Estimated by a model fitted to DFT

ML-estimated r2SCAN+rVV10 predicts that I222 Ag2BaSnS4(100) on Pnma MoO3(100) has an ideal work of separation of 0.3 J/m2.
ML-estimated r2SCAN+rVV10 predicts that Aem2 Ta3S2(010) on P63mc ZnO(11-20) (remark: this method failed a lab check: work of separation) has an ideal work of separation of 0.4 J/m2.
ML-estimated r2SCAN+rVV10 predicts that Fm-3m TbTe(100) on I-42m Cu2ZnSiTe4(001) (remark: this method failed a lab check: work of separation) has an ideal work of separation of 0.9 J/m2.
ML-estimated r2SCAN+rVV10 predicts that a film of cubic yttrium phosphide (100) on face-centered cubic gold(110) has an ideal work of separation of 1.7 J/m2.
ML-estimated r2SCAN+rVV10 gives a film of cubic trimolybdenum silicide (100) on trigonal cadmium metaarsenate (101̄0) (remark: this method failed a lab check: work of separation) an ideal work of separation of 3.5 J/m2.
ML-estimated r2SCAN+rVV10 gives Fm-3m HoTe(100) on Fm-3m Pd(100) an ideal work of separation of 3 J/m2.
ML-estimated r2SCAN+rVV10 gives a film of MgCu2-type YNi₂(111) on cubic LaMg(111) an ideal work of separation of 2.6 J/m2.
ML-estimated r2SCAN+rVV10 predicts that I-42d ZnSnSb2(110) on F-43m ThNiSn(110) has an ideal work of separation of 1.9 J/m2.